ScAu2N3 (space group P63mc) / ML-r2SCAN meta-GGA / r2SCAN plasma frequency: 2.40 eV
CaMoO4(112) with an Au(111) overlayer / ML-r2SCAN+rVV10 with HSE06 band edges / electron barrier height: 1.39 eV
rhombohedral ZnSnF6(01-12) grown on trigonal SrMg2As2(0001) / ML-r2SCAN+rVV10 with HSE06 band edges / valence band step from SrMg2As2 to ZnSnF6: -5.93 eV
Sr2ZnMoO6 (space group P21/c), strontium-on-molybdenum antisite (Sr_Mo) / ML-r2SCAN with HSE06 band edges (remark: further charges may be stable) / trap level Et − Ev (-1/0): 1.13 eV
MgTa2O6 (space group Pbcn), Mg migration by the vacancy mechanism, charge: 2, path: the easiest / ML-r2SCAN on a learned potential's paths / migration energy ΔEm: 1.75 eV
Na3C6S (space group Pmmn) / ML-r2SCAN+rVV10, from the Fermi surface / average plasma frequency: 3.82 eV
NdMoO4Br (space group P-1), platinum replacing oxygen (Pt_O), in the growth that favours it most / ML-r2SCAN with HSE06 band edges (remark: further charges may be stable) / defect formation energy at mid-gap: 3.42 eV
Sr3Ca2Ge5N10 (space group C2/c) / ML-r2SCAN meta-GGA / static dielectric constant: 17.6
Hf3TiMg3 (space group P6mm) / ML-r2SCAN, quasi-harmonic to first order / r2SCAN-calculated average linear thermal expansivity at T = 300 K: 10.5 ×10⁻⁶ K⁻¹
Cu8Ni12Bi3Pb9O38 (space group I4/mmm) / ML-HSE06 hybrid DFT / estimated E_gap: 0.00 eV
amorphous Si–K–Li–O (27 at.% Si, 10.3 at.% K, 2.4 at.% Li and 60.3 at.% O) / ML-r2SCAN meta-GGA (remark: a learned potential made the glass) / static relative permittivity εr: 5.52
Sc3CBi (space group Pm-3m) / ML-r2SCAN+rVV10 / estimated E_gap: 0.00 eV
crystalline Rh3Zn on top of amorphous ZrO2 / ML-r2SCAN meta-GGA (remark: a learned potential made the glass; this method failed a lab check) / metal gate effective work function: 4.69 eV
FrRe2O4F7 (space group P2/c) / ML-r2SCAN and r2SCAN+rVV10 / static dielectric constant: 5.40
Na2O (sodium oxide) (space group Cc) / ML-r2SCAN meta-GGA / ε∞: 2.83
rhombohedral La2GeI2(0001) with a fcc Ag(111) overlayer / ML-r2SCAN+rVV10 (remark: this method failed a lab check) / work of separation per unit area: 0.49 J/m2
cubic LaMg2(100) with a tetragonal HfO2(001) overlayer / ML-r2SCAN+rVV10 (remark: this method failed a lab check) / work of separation per unit area: 1.67 J/m2
In0.5625Ga0.4375As/In0.5Al0.375Ga0.125As heterojunction, coherently strained to (001)-oriented InAs0.125P0.875 / ML-HSE06 + SOC (remark: this method failed a lab check) / conduction band step from In0.5625Ga0.4375As to In0.5Al0.375Ga0.125As: 0.39 eV
Pr3Ge6N11 (space group P4bm) / ML-r2SCAN meta-GGA (remark: 4f levels left out) / estimated E_gap: 3.16 eV
CsTbS2 (space group R-3m), interstitial Tb, in the growth that favours it most / ML-r2SCAN+rVV10 with HSE06 band edges (remark: further charges may be stable) / defect formation energy at mid-gap: 1.46 eV
MnCu4In (space group P63mc) / ML-r2SCAN meta-GGA / elastic shear modulus: 50 GPa
tetragonal InGaSb2(100) [zincblende (110)] with an antifluorite Na2O(111) overlayer / ML-r2SCAN+rVV10 (remark: this method failed a lab check) / work of separation per unit area: 0.28 J/m2
KLiPaS3 (space group Cmcm) / ML-r2SCAN+rVV10 / formation enthalpy: -1.78 eV atom⁻¹
BaAu2O4 (space group I41/a) / ML-r2SCAN meta-GGA / average linear thermal expansion coefficient at 300 K: 8.0 ×10⁻⁶ K⁻¹